Calculated results with some random noise added

monoclinic HfO₂ [P2₁/c, #14], interstitial F atom next to Ba replacing Hf (Fᵢ–Ba_Hf); approximate HSE06 hybrid DFT (remark: Ba_Hf–F_i can rearrange into a lower defect); transition level above valence band (-1/-3): 2.15 eV